Surrogate-model predictions

cubic ZrRh₃(100)/rhombohedral Cs₂O(10-14) junction by ML-estimated r2SCAN+rVV10 (remark: this method failed a lab check: work of separation) -> work of separation (WoS) 1.07 J m-2
cubic Co₂MnSi(111)/rhombohedral PtTe(0001) junction by ML-estimated r2SCAN+rVV10 -> work of separation (WoS) 2.5 J m-2
cubic Lu₂Ti₂O₇(110)/cubic Cs₂PtCl₆(110) junction by ML-estimated r2SCAN+rVV10 -> work of separation (WoS) 0.37 J m-2
Cd(0001)/anti-rutile-type Ti₂N(101) interface by ML-estimated r2SCAN+rVV10 (remark: this method has passed no lab check, and failed one on pairs that react) -> interfacial cleavage energy 2.1 J m-2
R-3m AgScO2(11-20) on P212121 BaGeO3(001) by ML-estimated r2SCAN+rVV10 -> work of separation (WoS) 0.97 J m-2
trigonal Sc₂C(0001)/hexagonal Zr(0001) junction by ML-estimated r2SCAN+rVV10 -> work of separation (WoS) 3.19 J m-2
hexagonal SrAg₅(10-10)/chalcopyrite CuBS₂(101) junction by ML-estimated r2SCAN+rVV10 (remark: this method failed a lab check: work of separation) -> work of separation (WoS) 1.74 J m-2
Fm-3m CoSi2(111) on P3121 GeO2(10-10) by ML-estimated r2SCAN+rVV10 (remark: this method failed a lab check: work of separation) -> work of separation (WoS) 2.43 J m-2
Ce(001) on LaAlO3(11−20) (rhombohedral perovskite structure) by ML-estimated r2SCAN+rVV10 (remark: this method failed a lab check: a work of adhesion's change between two substrates) -> interfacial cleavage energy 2.06 J m-2
orthorhombic SrSn(111)/hexagonal Dy(10-10) junction by ML-estimated r2SCAN+rVV10 -> work of separation (WoS) 1.37 J m-2
Pm-3m TiRe(110) on P42/mnm MgF2(110) by ML-estimated r2SCAN+rVV10 (remark: this method failed a lab check: work of separation) -> work of separation (WoS) 0.8 J m-2
P-3m1 PtTe2(0001) on I4/mmm Ba2HfS4(001) by ML-estimated r2SCAN+rVV10 (remark: this method failed a lab check: work of separation) -> work of separation (WoS) 0.39 J m-2
cubic CdTe(100)/cubic NaBr(100) junction by ML-estimated r2SCAN+rVV10 -> work of separation (WoS) 0.21 J m-2
α-Ga(001)/δ-Ni₂Si(101) junction by ML-estimated r2SCAN+rVV10 -> work of separation (WoS) 2.46 J m-2
Fd-3m LiGa(110) on P21/c LaTaO4(100) by ML-estimated r2SCAN+rVV10 (remark: this method failed a lab check: work of separation) -> work of separation (WoS) 0.96 J m-2
I4/mmm In(101) on P63/mmc K3Sb(10-10) by ML-estimated r2SCAN+rVV10 (remark: this method failed a lab check: work of separation) -> work of separation (WoS) 0.7 J m-2
orthorhombic AgCuS(010)/tetragonal BaCu₂O₂(001) junction by ML-estimated r2SCAN+rVV10 -> work of separation (WoS) 0.83 J m-2
cubic ScAuSn(110)/orthorhombic La₂TiO₅(100) junction by ML-estimated r2SCAN+rVV10 -> work of separation (WoS) 1.77 J m-2
C15 ZrW₂(110)/hexagonal V₂AlC(0001) junction by ML-estimated r2SCAN+rVV10 -> work of separation (WoS) 4.81 J m-2
α-V₂C(010)/tetragonal Sr₂ZnN₂(110) junction by ML-estimated r2SCAN+rVV10 (remark: this method failed a lab check: work of separation) -> work of separation (WoS) 3.13 J m-2
monoclinic HfTe₃(001)/mullite-type Bi₂Al₄O₉(010) junction by ML-estimated r2SCAN+rVV10 (remark: this method failed a lab check: work of separation) -> work of separation (WoS) 0.21 J m-2
I4/mmm NbPd3(001) on I4/mmm Pa(101) by ML-estimated r2SCAN+rVV10 -> work of separation (WoS) 4.24 J m-2
I4/mmm TiGa3(101) on Cmcm Hf3AlN(001) by ML-estimated r2SCAN+rVV10 -> work of separation (WoS) 2.93 J m-2
cubic HfW₂(110)/cubic LaZn(110) junction by ML-estimated r2SCAN+rVV10 -> work of separation (WoS) 3.55 J m-2
orthorhombic W₂C(101)/hexagonal NbSe₂(0001) junction by ML-estimated r2SCAN+rVV10 -> work of separation (WoS) 2.49 J m-2
I-42d CuPN2(101) on P63mc BeO(11-20) by ML-estimated r2SCAN+rVV10 -> work of separation (WoS) 0.95 J m-2
R-3m Ba3V2O8(01-12) on F-43m InSb(110) by ML-estimated r2SCAN+rVV10 -> work of separation (WoS) 0.35 J m-2
trigonal Sc₂C(0001)/CsCl-type SmRh(111) junction by ML-estimated r2SCAN+rVV10 -> work of separation (WoS) 2.83 J m-2
fcc Pt(110)/cubic antiperovskite Ca₃PN(110) junction by ML-estimated r2SCAN+rVV10 (remark: this method failed a lab check: work of separation) -> work of separation (WoS) 3.13 J m-2
P-3m1 TiTe2(0001) on I-42d CuGaS2(110) by ML-estimated r2SCAN+rVV10 (remark: this method failed a lab check: work of separation) -> work of separation (WoS) 0.23 J m-2
R-3m Bi(0001) on Pm-3m TmMg(100) by ML-estimated r2SCAN+rVV10 -> work of separation (WoS) 1.86 J m-2
cubic FeRh(100)/cubic TmAu(110) junction by ML-estimated r2SCAN+rVV10 -> work of separation (WoS) 3.37 J m-2